# Neural-network predictions for materials that may not exist (not first-principles results)

ML-r²SCAN gives the Co host with K solute at T = 450 K a free energy of segregation to grain boundaries of -1.90 eV.
ML-r2SCAN+rVV10 predicts that monoclinic KMgSbS₃(102̄) surface [P2₁/m] has a surface energy of 0.34 J/m².
ML-HSE06 gives orthorhombic AuZnRhO₄(011) surface [Imma] (from the bulk band edges) an ionization energy of 5.44 eV.
ML-HSE06 with spin–orbit coupling predicts that In₀.₁₂₅Al₀.₁₂₅Ga₀.₇₅As₀.₄₃₇₅Sb₀.₅₆₂₅/AlAs₁₋ₓSbₓ (x = 0.75), strained to InP (110) (remark: this method failed a lab check) has a hole barrier from the first layer into the second of 0.21 eV.
ML-HSE06 predicts that tetragonal Rb₂SrSnTe₄ [I4̄2m] has an estimated band gap of 1.72 eV.
ML-HSE06 with spin–orbit coupling predicts that MgS/Zn0.375Cd0.625Se0.9375Te0.0625 on GaAs(110) (remark: this method failed a lab check) has an electron barrier from the first layer into the second of -1.08 eV.
ML-r2SCAN+rVV10 predicts that amorphous Pb₂₄Se₅₃S₂₃ (remark: a learned potential made the glass) has a density of 5.19 g/cm³.
ML-r2SCAN+rVV10 gives an ε-Cu₁₅Si₄ (100)/orthorhombic TlF (100) stack (remark: this method failed a lab check) a work of separation of 0.60 J/m².
ML-HSE06 predicts that a neutral O vacancy defect in monoclinic Cd₂Ge₃O₈ [C2/m] (in the oxygen-rich limit) has a formation energy of 4.23 eV.
ML-r2SCAN+rVV10 on a learned potential's paths gives vacancy-mediated Y self-diffusion in rhombohedral Y₂P [R3̄m] (path: the easiest) a migration barrier of 1.29 eV.
ML-r²SCAN gives rhombohedral Ti₇Te₆(022̄1) surface [R3̄] a work function of 3.82 eV.
ML-r2SCAN with HSE06 band edges gives a Nb₂Se/AlN (0001) Schottky junction (remark: this method failed a lab check) an electron barrier of 1.75 eV.